Learned estimates of DFT results for real and hypothetical materials.

[ML-DFT-HSE06] triclinic Fe10O9F11 in P1: electronic part of the relative permittivity (ε_el) = 4.21
[ML-DFT-r2SCAN] trigonal Pb2ScTaO6 (lead scandium tantalum oxide) in P-31m: electronic part of the relative permittivity (ε_el) = 5.81
[ML-DFT-HSE06] orthorhombic BaZnOSe in Cmcm: electronic part of the relative permittivity (ε_el) = 5.01
[ML-HSE06, on the structure from r2SCAN] rhombohedral Y2Hf4O11 (yttrium hafnium oxide) in R-3c: optical dielectric constant ε_∞ calculated with HSE06 = 4.18
[ML-r2SCANh] LaB3O6 in C2: electronic part of the relative permittivity (ε_el) = 2.90
[ML-r2SCAN and r2SCAN+rVV10] LiScZrS4 in C222: electronic part of the relative permittivity (ε_el) = 6.99
[ML-DFT-r2SCAN] monoclinic La3V3BiO14 (lanthanum vanadium bismuth oxide) in P2: electronic part of the relative permittivity (ε_el) = 4.73
[ML-r2SCAN and r2SCAN+rVV10] tetragonal Zn3MgS4 (zinc magnesium sulfide) in I-42m: electronic part of the relative permittivity (ε_el) = 4.94
[ML-DFT-r2SCAN] monoclinic Sc3O3N in P21/m: electronic part of the relative permittivity (ε_el) = 5.58
[ML-r2SCAN+U and HSE06] monoclinic Sr3HfTc2O9 (strontium hafnium technetium oxide) in C2: electronic part of the relative permittivity (ε_el) = 5.12
[ML-DFT-r2SCAN] TlLuF6 in R-3: electronic part of the relative permittivity (ε_el) = 2.38
[ML-DFT-HSE06] triclinic Sb4O7 in P-1: electronic part of the relative permittivity (ε_el) = 4.62
[ML-r2SCAN+U and HSE06] monoclinic Sr3MnO2(BO3)2 in C2/m: electronic part of the relative permittivity (ε_el) = 4.06
[ML-DFT-r2SCAN] tetragonal NaAgO (sodium silver oxide) in I4/mmm: ε_∞ (r2SCAN) = 4.13
[ML-HSE06+D3] tetragonal CuGaS2 (copper gallium sulfide) in I-42d: electronic part of the relative permittivity (ε_el) = 6.39
[ML-r2SCAN+U and HSE06] rhombohedral MnCo2Sb2(PO4)6 in R-3: electronic part of the relative permittivity (ε_el) = 2.91
[ML-DFT-r2SCAN] monoclinic Hg4CdAs2Cl4 in Cc: electronic part of the relative permittivity (ε_el) = 5.68
[ML-DFT-HSE06] trigonal CaPb2TeO6 in P-3: electronic part of the relative permittivity (ε_el) = 4.31
[ML-DFT-r2SCAN] orthorhombic BiGa3O6 (bismuth gallium oxide) in Ibam: ε_∞ (r2SCAN) = 4.57
[ML-DFT-r2SCAN] orthorhombic CsNaGeF6 in Pbcm: electronic part of the relative permittivity (ε_el) = 1.99
[ML-DFT-HSE06] monoclinic Cs4Bi2O5 (cesium bismuth oxide) in C2/c: electronic part of the relative permittivity (ε_el) = 3.30
[ML-DFT-HSE06] cubic Li2MgSi (lithium magnesium silicide) in P-43m: electronic part of the relative permittivity (ε_el) = 14.7
[ML-DFT-r2SCAN] SrMgHf2N4 in Cmmm: electronic part of the relative permittivity (ε_el) = 7.90
[ML-DFT-HSE06] orthorhombic Ga3SbAs2Pb6O18 in Amm2: electronic part of the relative permittivity (ε_el) = 4.55
[ML-DFT-HSE06] monoclinic K2SiSnTe2As2 in Pc: electronic part of the relative permittivity (ε_el) = 6.62
[ML-DFT-r2SCAN] monoclinic BaZn2O3 (barium zinc oxide) in C2/c: electronic part of the relative permittivity (ε_el) = 4.07
[ML-r2SCAN and r2SCAN+rVV10] monoclinic CeCu6Sn2AsP18 in P21/m: electronic part of the relative permittivity (ε_el) = 15.7
[ML-DFT-HSE06] triclinic Tl2SnSe3 (thallium tin selenide) in P-1: electronic part of the relative permittivity (ε_el) = 8.1
[ML-DFT-HSE06] BiFe3O6 in Pm: electronic part of the relative permittivity (ε_el) = 5.59
[ML-r2SCAN+U and HSE06] tetragonal V2GaSeO5F9 in I-4: electronic part of the relative permittivity (ε_el) = 2.42
[ML-r2SCAN+U and HSE06] orthorhombic LaAlO3 (lanthanum aluminum oxide) in Pnma: electronic part of the relative permittivity (ε_el) = 4.13
[ML-DFT-HSE06] HfSn3O8 in Cmmm: electronic part of the relative permittivity (ε_el) = 3.95